Learned estimates of DFT results for real and hypothetical materials (not calculations).

ML-RPBE predicts that the (001) surface of Na2UO2(BO3) (Cmcm) has an adsorption energy of H by RPBE of 0.2 eV.
ML-GW (G0W0 from r2SCAN) predicts that K3Ac3Sm2Ag2O16 (P6_3, No. 173) (remark: 4f levels left out) has an estimated band gap of 3.3 eV.
an ML model of an optimally tuned hybrid with spin-orbit coupling predicts that zirconium molybdate (ZrMo2O8) (P-3m1, No. 164) has an estimated band gap of 5.5 eV.
ML-HSE06 gives Li2BiSbTeS3 (R3m) an estimated band gap of 1.4 eV.
ML-r2SCAN gives AuSc3O6 (I-4m2) (at 300 K) an isotopically pure lattice thermal conductivity of 7 W/(m K).
ML-r2SCAN predicts that a (1 0 0) slab of NbFeCoGa (F-43m, No. 216) has a work function of 4.2 eV.
ML-r2SCAN gives B20.8Al14.6Si8.8O26.2N29.6 glass (remark: a learned potential made the glass) a static dielectric constant of 6.8.
ML-r2SCAN gives Lu on Si(111), with segregated Al an interface energy of -1.4 J/m².
ML-r2SCAN+rVV10 predicts that La3As2Te (Immm) has a plasma frequency of 3.5 eV.
ML-HSE06 gives CsNaCdGeS4 (P-1, No. 2) an estimated band gap of 3.5 eV.
ML-r2SCAN+rVV10 gives amorphous In92As8 oxide (remark: a learned potential made the glass) a formation energy of -1.8 eV/atom.
ML-r2SCAN with HSE06's shift gives germanium-tellurium-sulfur glass (10 at.% Ge, 67 at.% Te and 23 at.% S) (remark: a learned potential made the glass; this method failed a lab check) an estimated Tauc gap of 0.6 eV.
ML-r2SCAN predicts that Ti5Fe3IrPd18W3 (P-6m2) has a bulk modulus of 209 GPa.
ML-r2SCAN predicts that a (1 1 0) slab of Mo3Al (Pm-3n, No. 223) has an adsorption energy of OOH by r2SCAN of 2.0 eV.
ML-r2SCAN gives amorphous As34Sn8Te58 (remark: a learned potential made the glass) a static dielectric constant of 30.
an ML model of a dielectric-dependent hybrid + spin-orbit coupling gives the junction between SrSnO3 and Ba0.5Ca0.5ZrO3, coherently strained to (001)-oriented SrTiO3 (remark: this method failed a lab check) a hole barrier from the first layer into the second of -0.3 eV.